# Output of a DFT surrogate for possibly hypothetical materials (not calculations)

[an ML model of a dielectric-dependent hybrid+SOC] YScO3/PbSnO3 on KTaO3(001) (remark: this method failed a lab check): E_v(YScO3) - E_v(PbSnO3) = -0.5 eV
[an ML model of a dielectric-dependent hybrid+SOC] interface of β-Ga2O3 with β-AlIn0.25Ga0.75O3, coherently strained to (010)-oriented β-AlIn0.5Ga0.5O3 (remark: this method failed a lab check): E_v(β-Ga2O3) - E_v(β-AlIn0.25Ga0.75O3) = 0.1 eV
[an ML model of a dielectric-dependent hybrid+SOC] interface of KTa0.5Nb0.5O3 with LaLuO3, coherently strained to (001)-oriented BaSnO3 (remark: this method failed a lab check): E_v(KTa0.5Nb0.5O3) - E_v(LaLuO3) = -0.1 eV
[an ML model of a dielectric-dependent hybrid+SOC] interface of K0.5Ag0.5SbO3 with Ca0.5Pb0.5Zr0.5Sn0.5O3, coherently strained to (001)-oriented SrTiO3 (remark: this method failed a lab check): E_v(K0.5Ag0.5SbO3) - E_v(Ca0.5Pb0.5Zr0.5Sn0.5O3) = -0.5 eV
[an ML model of a dielectric-dependent hybrid+SOC] interface of β-Al0.75In0.5Ga0.75O3 with β-(In0.125Ga0.875)2O3, coherently strained to (010)-oriented β-AlIn0.5Ga0.5O3 (remark: this method failed a lab check): E_v(β-Al0.75In0.5Ga0.75O3) - E_v(β-In0.25Ga1.75O3) = 0.0 eV
[an ML model of a dielectric-dependent hybrid+SOC] SrSnO3/SrSn0.25Ti0.75O3 on SrTiO3(001) (remark: this method failed a lab check): E_v(SrSnO3) - E_v(SrSn0.25Ti0.75O3) = -0.7 eV
[an ML model of a dielectric-dependent hybrid+SOC] interface of NaNbO3 with NaTa0.25Sb0.75O3, coherently strained to (001)-oriented LaAlO3 (remark: this method failed a lab check): E_v(NaNbO3) - E_v(NaTa0.25Sb0.75O3) = 0.7 eV
[an ML model of a dielectric-dependent hybrid+SOC] β-In0.5Ga1.5O3/β-Al0.75In0.25GaO3 on β-Ga2O3(001) (remark: this method failed a lab check): E_v(β-In0.5Ga1.5O3) - E_v(β-Al0.75In0.25GaO3) = 0.2 eV
[an ML model of a dielectric-dependent hybrid+SOC] interface of β-(Al0.125Ga0.875)2O3 with β-Ga2O3, coherently strained to (001)-oriented β-Al1.5In0.5O3 (remark: this method failed a lab check): E_v(β-Al0.25Ga1.75O3) - E_v(β-Ga2O3) = 0.0 eV
[an ML model of a dielectric-dependent hybrid+SOC] interface of β-Al1.25In0.25Ga0.5O3 with β-Al1.5In0.25Ga0.25O3, coherently strained to (010)-oriented β-Al0.5In0.25Ga1.25O3 (remark: this method failed a lab check): E_v(β-Al1.25In0.25Ga0.5O3) - E_v(β-Al1.5In0.25Ga0.25O3) = 0.1 eV
[an ML model of a dielectric-dependent hybrid+SOC] interface of β-(In0.125Ga0.875)2O3 with β-(Al0.75Ga0.25)2O3, coherently strained to (001)-oriented β-Ga2O3 (remark: this method failed a lab check): E_v(β-In0.25Ga1.75O3) - E_v(β-Al1.5Ga0.5O3) = 0.3 eV
[an ML model of a dielectric-dependent hybrid+SOC] SrZr0.25Sn0.75O3/Ba0.5Pb0.5SnO3 on LaScO3(001) (remark: this method failed a lab check): E_v(SrZr0.25Sn0.75O3) - E_v(Ba0.5Pb0.5SnO3) = -0.6 eV